Machine-learning estimates, not calculations

Formula, Theory, Remark, Result
P42/mnm NiF2(110) on P-3m1 SnSe2(0001), ML-estimated r²SCAN+rVV10, -, interface separation energy 0.27 J/m2
α-W(100)/TiIr3(100), ML-estimated r²SCAN+rVV10, -, interface separation energy 6.36 J/m2
Ba4Sb2O(101)/CdAs2(100), ML-estimated r²SCAN+rVV10, -, interface separation energy 1.03 J/m2
Pca21 ZrO2(100) on R-3m BaGeF6(10-10), ML-estimated r²SCAN+rVV10, -, interface separation energy 0.68 J/m2
P63/mmc Mg(10-11) on P6/mmm SrAg5(10-10), ML-estimated r²SCAN+rVV10, -, interface separation energy 1.72 J/m2
Al(111)/Zr-terminated CaZrO3(010) (orthorhombic perovskite structure) stack, ML-estimated r²SCAN+rVV10, this method failed a lab check: a work of adhesion's change between two substrates, work of interfacial separation per unit area 1.3 J/m2
HgPo(110)/ThN(110), ML-estimated r²SCAN+rVV10, -, interface separation energy 1.97 J/m2
ZrS2(0001)/RbHgF3(100), ML-estimated r²SCAN+rVV10, -, interface separation energy 0.41 J/m2
Al(111)/CaO(001) (rock salt structure) stack, ML-estimated r²SCAN+rVV10, this method failed a lab check: a work of adhesion's change between two substrates, work of interfacial separation per unit area 0.94 J/m2
LaMg3(110)/Ag(100), ML-estimated r²SCAN+rVV10, -, interface separation energy 2.03 J/m2
P6/mmm YGa2(0001) on R3m InSe(0001), ML-estimated r²SCAN+rVV10, this method failed a lab check: work of separation, interface separation energy 2.53 J/m2
PtSb(10-10)/HoRh(110), ML-estimated r²SCAN+rVV10, -, interface separation energy 2.14 J/m2
PrMg2(100)/BaS(100), ML-estimated r²SCAN+rVV10, this method failed a lab check: work of separation, interface separation energy 0.91 J/m2
Mo(110)/IrSb3(110), ML-estimated r²SCAN+rVV10, this method failed a lab check: work of separation, interface separation energy 2.91 J/m2
Sr2Ge(100)/Li2ZrF6(10-11), ML-estimated r²SCAN+rVV10, -, interface separation energy 0.43 J/m2
Gd2BiO2(001)/Bi2TeO5(100), ML-estimated r²SCAN+rVV10, this method failed a lab check: work of separation, interface separation energy 2.76 J/m2
Pbcn W2C(101) on P4/mbm Nb3Si2(100), ML-estimated r²SCAN+rVV10, -, interface separation energy 5.2 J/m2
Mg(10-10)/Ir(111), ML-estimated r²SCAN+rVV10, -, interface separation energy 3.49 J/m2
Ba2Nb5O9(001)/NbB2(10-11), ML-estimated r²SCAN+rVV10, -, interface separation energy 1.71 J/m2
Zr(0001) on Nb2C(01−12) (anti-CdI2 structure), ML-estimated r²SCAN+rVV10, "this method has passed no lab check, and failed one on pairs that react", work of interfacial separation per unit area 3.78 J/m2
NdCd(110)/FePd(001), ML-estimated r²SCAN+rVV10, -, interface separation energy 2.98 J/m2
TaON(11-1)/CdTe(100), ML-estimated r²SCAN+rVV10, -, interface separation energy 0.46 J/m2
P6/mmm YB2(10-10) on P-31m BaSb2O6(10-11), ML-estimated r²SCAN+rVV10, this method failed a lab check: work of separation, interface separation energy 3.12 J/m2
Au(001)/Si-terminated Mo3Si(110) (A15 structure) stack, ML-estimated r²SCAN+rVV10, "this method has passed no lab check, and failed one on pairs that react", work of interfacial separation per unit area 2.62 J/m2